These calculated values have been blurred a little, so none is exact.

For a system consisting of the junction between In₀.₃₇₅Ga₀.₆₂₅As₀.₃₁₂₅Sb₀.₆₈₇₅ and In₀.₁₈₇₅Al₀.₁₂₅Ga₀.₆₈₇₅Sb, strained to GaSb (110), the approximate HSE06 + spin-orbit coupling conduction band discontinuity ΔEc (positive if higher in In₀.₁₈₇₅Al₀.₁₂₅Ga₀.₆₈₇₅Sb) is 0.37 eV.
This section concerns the junction between AlAs and GaAs₀.₅Sb₀.₅, strained to In₀.₁₈₇₅Al₀.₈₁₂₅As (001), whose conduction band discontinuity ΔEc (positive if higher in GaAs₀.₅Sb₀.₅) in approximate HSE06 + spin-orbit coupling is -0.13 eV.
With the approximate HSE06 + spin-orbit coupling functional, the conduction band discontinuity ΔEc (positive if higher in InP) for the junction between In₀.₅₆₂₅Al₀.₄₃₇₅As₀.₉₃₇₅P₀.₀₆₂₅ and InP, strained to InP (110) works out to -0.1 eV.
The approximate dielectric-dependent hybrid + spin-orbit coupling data give the conduction band discontinuity ΔEc (positive if higher in β-Al₁.₅In₀.₅O₃) for β-AlGaO3/β-Al1.5In0.5O3 on β-Al1.5In0.5O3(010) as -0.28 eV.
Property: conduction band discontinuity ΔEc (positive if higher in GaSb); system: the junction between In₀.₁₂₅Al₀.₂₅Ga₀.₆₂₅Sb and GaSb, strained to InAs (001); approximate HSE06 + spin-orbit coupling value: about -0.10 eV.
Density functional theory with approximate dielectric-dependent hybrid + spin-orbit coupling puts the conduction band discontinuity ΔEc (positive if higher in β-Al₀.₇₅In₀.₂₅GaO₃) for the junction between β-Al₀.₂₅Ga₁.₇₅O₃ and β-Al₀.₇₅In₀.₂₅GaO₃, strained to β-Al₀.₂₅Ga₁.₇₅O₃ (001) at 0.21 eV.
In this work, the conduction band discontinuity ΔEc (positive if higher in Si) for Ge/Si on Ge(110) at the approximate HSE06 + spin-orbit coupling level is -0.3 eV.
The approximate HSE06 + spin-orbit coupling functional places the conduction band discontinuity ΔEc (positive if higher in GaAs) for the junction between In₀.₃₁₂₅Al₀.₆₈₇₅As₀.₇₅P₀.₂₅ and GaAs, strained to GaAs (001) at -0.17 eV.
The predicted conduction band discontinuity ΔEc (positive if higher in Al₀.₀₆₂₅Ga₀.₉₃₇₅As₀.₅P₀.₅) for the junction between AlAs and Al₀.₀₆₂₅Ga₀.₉₃₇₅As₀.₅P₀.₅, strained to GaAs₀.₃₁₂₅P₀.₆₈₇₅ (001), using approximate HSE06 + spin-orbit coupling, is about 0.70 eV.
The value we adopt for the approximate dielectric-dependent hybrid + spin-orbit coupling conduction band discontinuity ΔEc (positive if higher in LaInO₃) of LaSc0.75Y0.25O3/LaInO3 on Ba0.5Pb0.5SnO3(001) (remark: this method failed a lab check: barrier for electrons) is -1.2 eV.
In the case of Si0.5Ge0.5/Si0.75Ge0.25 on Si0.5Ge0.5(001), the conduction band discontinuity ΔEc (positive if higher in Si₀.₇₅Ge₀.₂₅) from approximate HSE06 + spin-orbit coupling is about -0.2 eV.
Entry for the junction between In₀.₇₅Ga₀.₂₅As and InAs, strained to InAs (001): approximate HSE06 + spin-orbit coupling conduction band discontinuity ΔEc (positive if higher in InAs) = 0.10 eV.
Next is the junction between Cd₀.₁₈₇₅Mg₀.₈₁₂₅S₀.₃₁₂₅Se₀.₆₈₇₅ and Zn₀.₇₅Mg₀.₂₅S₀.₅₆₂₅Se₀.₄₃₇₅, strained to GaAs (001), where approximate HSE06 + spin-orbit coupling puts the conduction band discontinuity ΔEc (positive if higher in Zn₀.₇₅Mg₀.₂₅S₀.₅₆₂₅Se₀.₄₃₇₅) at about 0.15 eV.
The conduction band discontinuity ΔEc (positive if higher in GaSb) obtained with approximate HSE06 + spin-orbit coupling for the junction between Zn₀.₈₁₂₅Mg₀.₁₈₇₅Te and GaSb, strained to GaSb (110) (remark: this method failed a lab check: barrier for electrons) is -0.80 eV.
Based on approximate dielectric-dependent hybrid + spin-orbit coupling, the conduction band discontinuity ΔEc (positive if higher in KTa₀.₇₅Nb₀.₂₅O₃) for the junction between KTaO₃ and KTa₀.₇₅Nb₀.₂₅O₃, strained to KTa₀.₇₅Nb₀.₂₅O₃ (001) (remark: this method failed a lab check: barrier for electrons) is estimated at about -0.33 eV.
Checked the approximate HSE06 + spin-orbit coupling conduction band discontinuity ΔEc (positive if higher in Al₀.₁₈₇₅Ga₀.₈₁₂₅N) for the junction between In₀.₁₂₅Al₀.₈₇₅N and Al₀.₁₈₇₅Ga₀.₈₁₂₅N, strained to ZnO (0001) and got about -0.67 eV.
This section concerns InAs0.625P0.375/InP0.875Sb0.125 on InP(001), whose conduction band discontinuity ΔEc (positive if higher in InP₀.₈₇₅Sb₀.₁₂₅) in approximate HSE06 + spin-orbit coupling is 0.04 eV.
